| formula | symmetry | theory | estimated band gap E_g [eV] |
|---|---|---|---|
| orthorhombic MgZn2SeSO | Cmc21 | ML-r²SCAN+rVV10 | 2.38 |
| Cs3Tl3PbBr8 | R-3m | ML-r²SCAN+rVV10 | 3.53 |
| MgNb12Zn7Ni2Ir14 | Pm | ML-DFT-r2SCAN | 0.00 |
| orthorhombic CaY2ZrO6 | Pnma | ML-r²SCAN+rVV10 | 4.62 |